Rough figures, taken from calculations and perturbed at random

With approximate r2SCAN, we obtain for Cu_int in the +1 charge state in GeO2 in P3121 (α-quartz) a migration energy (along [0 0 1]) of 0.15 eV.
With approximate r2SCAN, we obtain for C(i)(+2) in ZnO in P63mc (wurtzite) a migration barrier (within the (0 0 1) plane) of 1.17 eV.
With approximate HSE06, we obtain for B migration by the vacancy mechanism in SiC in P63mc (4H, on C's site, paired with a vacancy of C, charge -1) a rate-limiting migration barrier (within the (0 0 1) plane) of 4.49 eV.
Calculations on Ga interstitial in charge state +3 in bixbyite Sc2O3 with approximate r2SCAN yield a migration barrier (in all three dimensions) of 1.15 eV.